Machine-learning estimates for materials that may not exist (not simulated directly)

Compound; Symmetry; Method; Density [g/cm^3]
orthorhombic C2H6Br3InSe; Pnma; ML-r²SCAN+rVV10; 3.34
monoclinic Np2Pb2F; C2/c; ML-r2SCAN; 11.3